AgMg(110) bonded to La2SiO5(−101) was studied in ML-r²SCAN+rVV10 (remark: this method failed a lab check), where its ideal work of separation (W_sep) equals 0.95 J/m². Hf(0001) bonded to Ta-terminated Ta2N(10−11) was studied in ML-r²SCAN+rVV10 (remark: this method failed a lab check), where its ideal work of separation (W_sep) equals 4.41 J/m².